1. amorphous Ge9As4Se47Te40: ML-r2SCAN+D3 (remark: a learned potential made the glass) predicted gap without tail states 1.2 eV
2. Ta2IrAl3 [P63/mmc]: ML-r²SCAN bulk modulus 203 GPa